Surrogate-model predictions

ML-estimated r2SCAN+rVV10 gives Pm-3m VIr3(100) on P63/mmc MoS2(0001) (remark: this method failed a lab check: work of separation) a work of separation W_sep of 2.18 J/m².

ML-estimated r2SCAN+rVV10 predicts that AlGaAs2(001) [P-4m2] [zincblende (100)] covered by LaTe(100) [Fm-3m] (remark: this method failed a lab check: work of separation) has a work of separation W_sep of 1.2 J/m².